Values estimated by a neural network for real and hypothetical materials

crystal, symmetry, system, theory, specific surface energy [J/m^2]
LiScU2O4Cl8(40-1), C2, -, ML-r2SCAN+rVV10, 0.2
CaSeO4(102), P21/c, -, ML-r2SCAN+rVV10, 0.6
YBaRe3Os(21-30), P63mc, -, ML-r2SCAN, 1.4
CaMg2O5(021), Pbca, -, ML-r2SCAN+rVV10, 1.2
Hf2Ga2N(30-31), P63/mmc, -, ML-r2SCAN, 1.5
Y2HfCo2, Immm, (100) surface, ML-r2SCAN, 1.4
RaSe2S(110), P-421m, -, ML-r2SCAN+rVV10, 0.5
TbCoSi3(110), I4mm, -, ML-r2SCAN, 1.5
SrCr2P2(001), I4/mmm, -, ML-r2SCAN, 0.9
TiSnGe2Se6(21-31), R3, -, ML-r2SCAN, 0.2
CdMg2Si3As6(320), Pna21, -, ML-r2SCAN, 0.7
Zr4Co3Ir(010), Pmmm, -, ML-r2SCAN, 2.0
Ru3Ta7O20(010), Cm, -, ML-r2SCAN, 1.3
Ca2TiSe4(101), P21/m, -, ML-r2SCAN+rVV10, 0.4
Y2Ti2Ni15(11-23), R-3m, -, ML-r2SCAN, 2.2
RhGa(11-20), P63/mmc, -, ML-r2SCAN, 1.5